Estimates, from a fitted model

# ML-estimated energy gap [eV]; ML-estimated bulk modulus B [GPa]; ML-estimated ion-clamped dielectric constant; ML-estimated formation enthalpy [eV atom⁻¹]; ML-estimated H_V [GPa]
Sr2Sb1.8As0.2Se3O2 = 1.7 38 9.2 -1.64 1.68
AgBaSbSe3 = 1.6 32 8.3 -0.93 1.32
Al0.65Ga0.35N = 4.9 200 4.43 -1.33 16.9
N0.3C0.7 = 3.3 25 3.72 0.33 9.7
yttrium tungsten oxide Y2W3O12 = 4.4 45 3.21 -2.76 4.36
Ba2InFeO5 (P21/c) = 2.3 100 4.27 -2.40 5.2
aluminum gallium oxide Al0.46Ga1.54O3 = 5.3 190 3.45 -2.53 14.2
Ba-Bi-K compound Ba3Bi2K7 = 0.61 10 6.6 -0.40 0.61
CuTi0.54Sn1.46S4 = 0.67 56 11.0 -0.71 2.40
dysprosium calcium titanium oxide Dy2Ca6Ti4O17 = 3.7 150 4.51 -3.52 8.2
GdNb0.96Ta0.04O4 = 4.9 160 4.66 -3.43 5.7
Sr1.96Ca0.04YNbO6 = 3.9 140 4.18 -3.41 7.5
Bi3InO9Te = 2.8 90 5.4 -1.35 4.90
Cs3Gd2Ag3Se6 = 2.4 27 5.8 -1.33 1.31
K5GeP3 = 1.4 21 5.6 -0.53 1.84
calcium magnesium oxide Ca0.05Mg0.95O = 7.5 160 3.02 -3.11 8.8
Ti2MgP2O9S = 2.6 78 3.52 -2.76 6.7
Na2Ce(NO4)2 = 3.1 35 2.75 -1.59 1.10
cesium magnesium bromide CsMgBr3 = 6.5 15 2.92 -2.00 0.60
Cu2.06Zn1.02Ge0.4275Sn0.1425Si0.41Se4 = 1.5 68 8.1 -0.48 3.07
Ag3TeH = 1.0 52 10.2 0.00 0.84
Li2.34Na0.66SbO4 = 4.5 90 3.13 -2.06 3.70
Bi2Te2Se0.97S0.03 = 0.27 39 26.3 -0.21 1.02
CdAsSe3 = 1.8 35 9.2 -0.31 1.25
CdS2O5 = 4.5 27 3.05 -1.38 2.41
yttrium zinc cadmium sulfide Y2Zn0.08Cd0.92S4 = 2.5 73 5.2 -1.92 3.10
potassium bismuth telluride KBiTe2 = 0.58 28 12.2 -0.61 0.73
palladium thallium selenide PdTlSe2 = 0.68 34 12.5 -0.34 1.05
zinc copper oxide Zn0.2Cu2.8O4 = 1.1 140 10.6 -0.66 6.9
SbO2NCl6 = 2.6 9 3.23 -0.57 0.73
indium gallium phosphide In0.8Ga0.2P = 1.6 71 9.3 -0.38 5.5
TlAsO2 = 2.8 24 4.65 -1.16 1.16